Calculated results with some random noise added

approximate r2SCAN predicts that Sb interstitial in the -1 charge state in Si3N4 [P63/m] (β-phase) has a migration barrier (along [0 0 1]) of 0.01 eV. approximate HSE06 gives Sn on the Ga site beside Si at a Ga site in zinc-blende GaAs (remark: at or just beyond a band edge in HSE06) a location of ε(+2/+1) above the valence band edge of 1.32 eV. approximate HSE06 predicts that As occupying one Si site directly beside the As_Si substitutional defect in 4H-SiC (remark: a level of As_Si–As_Si(0) may be missing) has a position of the +2/0 level above the VBM of 3.23 eV. approximate HSE06 gives Ti on Zn moving with a neighbouring V_Zn carrying total charge 0 in ZnSe (zinc-blende) a migration barrier (in all three dimensions) of 1.35 eV. approximate HSE06 predicts that a complex of Ca substituting for Ga and a single O vacancy at nearest-neighbour separation in β-Ga2O3 has a location of ε(+2/+1) above the valence band edge of 0.7 eV. approximate r2SCAN gives nitrogen migration by the interstitial mechanism in ZnTe [F-43m] (zinc-blende, charge -1) (remark: The final single points moved r2SCAN's barrier by +0.13 eV, so it depends on the k-points, or on which electronic state a run finds) a migration barrier (in all three dimensions) of 0.76 eV. approximate HSE06 predicts that the N vacancy directly beside the Mn_Ga substitutional defect in alpha-GaN has a E_B (neutral) of 2.65 eV. approximate HSE06 gives the 1NN complex of Ti substituting for In with the Mg-on-In substitution in bixbyite In2O3 a distance of the +1/0 level below the conduction band of 2.29 eV. approximate r2SCAN predicts that Ta(i) with charge +2 in GaP [F-43m] (zinc-blende, unpaired electrons: 3) (remark: If the spin changes on the way, to 1 unpaired electrons, the barrier in r2SCAN could be as low as 1.89 eV; If the spin changes on the way, to 1 unpaired electrons, the barrier in HSE06 could be as low as 2.06 eV) has a migration energy (in all three dimensions) of 2.13 eV. approximate HSE06 predicts that the -2 state of C_O + V_O complex in ZrSiO4 (zircon-type) has a migration barrier (in all three dimensions) of 3.92 eV. approximate HSE06 gives C at an O site paired with a F atom at an interstitial site in monoclinic HfO2 (remark: the host may rearrange around C_O–F_i(-1); C_O–F_i can rearrange into a lower defect) a 0/-1 charge-state transition energy above the VBM of 3.32 eV. approximate HSE06 predicts that the nearest-neighbour configuration of C substituting for O and a single Zr atom replacing Si in α-quartz SiO2 [P3221] (remark: C_O–Zr_Si(-2) has rearranged away from the named sites) has a reaction energy gain for C_O(-2) + Zr_Si(0) → C_O–Zr_Si(-2) of 0.96 eV. approximate HSE06 predicts that a H atom at an interstitial site beside a Ti atom occupying a Hf site in hafnon, HfSiO4 has an energy gain upon Ti_Hf(-2) + H_i(-1) → Ti_Hf–H_i(-3) of -0.71 eV. approximate r2SCAN gives Pd migration by the interstitial mechanism in La2O3 [P-3m1] (hexagonal, charge 0) a hopping barrier for long-range diffusion (within the (0 0 1) plane) of 0.11 eV. approximate HSE06 gives Be at an Al site next to substitutional S on the N sublattice in wurtzite AlN a reaction energy gain for Be_Al(-1) + S_N(+1) → Be_Al–S_N(0) of 1.51 eV. approximate HSE06 predicts that C on O's site next to Sr on Zr's site in monoclinic ZrO2 [P21/c] has a pair binding energy at total charge -2 of 0.16 eV. approximate r2SCAN predicts that W migration by the interstitial mechanism in LaAlO3 [R-3c] (rhombohedral, charge +2, unpaired electrons: 2) (remark: If the spin changes on the way, to 0 unpaired electrons, the barrier in r2SCAN could be as low as 1.05 eV, or lower if opposite spins part; If the spin changes on the way, to 0 unpaired electrons, the barrier in HSE06 could be as low as 1.02 eV, or lower if opposite spins part) has a migration barrier (along [1 2 -1]) of 1.27 eV. approximate HSE06 predicts that the Al_Ti-Mg_Ti pair in tetragonal SrTiO3 (remark: sensitive to the host's soft mode; the perfect host can distort, which the reference lacks) has a E(-1/-3) − E_VBM of 1.18 eV. approximate HSE06 predicts that interstitial O diffusion in CaF2 [Fm-3m] (fluorite-type, charge 0) has a migration barrier (in all three dimensions) of 0.78 eV. approximate HSE06 predicts that a Ti atom occupying a W site in bulk 2H-WS2 has a transition level above valence band (0/-1) of -0.07 eV. approximate r2SCAN gives interstitial O diffusion in Co [P63/mmc] (hcp) a long-range migration barrier (within the (0 0 1) plane) of 1.18 eV. approximate HSE06 gives a complex of Cl in place of one O atom and a N atom occupying an O site in α-Al2O3 (remark: the host may rearrange around Cl_O–N_O(-2); at or just beyond a band edge in HSE06) a 0/-2 level, VBM-referenced of 8.17 eV. approximate r2SCAN gives interstitial Pd carrying total charge +1 in ZnO [P63mc] (wurtzite, unpaired electrons: 1) an energy barrier for diffusion (excluding formation) (within the (0 0 1) plane) of 0.65 eV. approximate r2SCAN gives substitutional Ni on the Ag sublattice diffusing with a Ag vacancy in fcc Ag a migration barrier (in all three dimensions) of 0.64 eV.